## luzonite-type In$_{0.25}$Ga$_{0.75}$N
ML-r²SCAN results
electron Frohlich coupling: 0.305